At the ML-r2SCAN+rVV10 with HSE06 band edges level, a hexagonal CaTa4O11(11-20)/orthorhombic Sr2SnS4(100) heterostructure shows a VBO (CaTa4O11 − Sr2SnS4) of -1.23 eV. At the ML-r2SCAN+rVV10 with HSE06 band edges level, a zinc-blende ZnTe(110)/C-type Lu2O3(100) heterostructure shows a VBO (ZnTe − Lu2O3) of 2.44 eV. According to ML-r2SCAN+rVV10 with HSE06 band edges, an orthorhombic RuSb2(101)/cubic SrS(100) heterostructure has a VBO (RuSb2 − SrS) of 1.85 eV. At the ML-r2SCAN+rVV10 with HSE06 band edges level, a rhombohedral La4Ti3O12(0001)/cubic RbH(110) heterostructure shows a VBO (La4Ti3O12 − RbH) of -1.61 eV. According to ML-r2SCAN+rVV10 with HSE06 band edges, a double perovskite Ca3WO6(010)/pyrochlore La2Zr2O7(110) heterostructure has a VBO (Ca3WO6 − La2Zr2O7) of -0.40 eV. At the ML-r2SCAN+rVV10 with HSE06 band edges level, a cubic ZnAl2O4(100)/zinc-blende ZnTe(110) heterostructure shows a VBO (ZnAl2O4 − ZnTe) of -3.47 eV. At the ML-r2SCAN+rVV10 with HSE06 band edges level, a tetragonal SmSF(001)/orthorhombic LaYO3(100) heterostructure (remark: 4f levels left out) shows a VBO (SmSF − LaYO3) of 1.02 eV. At the ML-r2SCAN+rVV10 with HSE06 band edges level, Fm-3m GeTe(100) on Pm-3m CsPbF3(110) shows a VBO (GeTe − CsPbF3) of 1.45 eV. At the ML-r2SCAN+rVV10 with HSE06 band edges level, Cmcm Al2TiO5(010) on P-4m2 Ga2AsP(112) [zincblende (110)] shows a VBO (Al2TiO5 − Ga2AsP) of -3.51 eV. According to ML-r2SCAN+rVV10 with HSE06 band edges, a cubic AlAs(110)/sulvanite-type Cu3TaTe4(100) heterostructure has a VBO (AlAs − Cu3TaTe4) of -0.53 eV. At the ML-r2SCAN+rVV10 with HSE06 band edges level, a trigonal HfSe2(0001)/cubic RbI(100) heterostructure shows a VBO (HfSe2 − RbI) of 0.16 eV. At the ML-r2SCAN+rVV10 with HSE06 band edges level, a cubic BP(110)/triclinic HfZrO4(001) [baddeleyite (001)] heterostructure, coincidence cell 2 shows a VBO (BP − HfZrO4) of 3.36 eV.